triclinic Ac₃Li₂C₆ICl₁₂ (No. 1) was studied in ML-r2SCAN+rVV10, where its hole mass equals 5.7 mₑ. LaAl₀.₂₅In₀.₇₅O₃/PbZrO₃, pseudomorphic on K₀.₅Ag₀.₅NbO₃(001) was studied in an ML model of a dielectric-dependent hybrid with spin–orbit coupling (remark: this method failed a lab check), where its conduction band offset (PbZrO₃ relative to LaAl₀.₂₅In₀.₇₅O₃) equals -1.52 eV.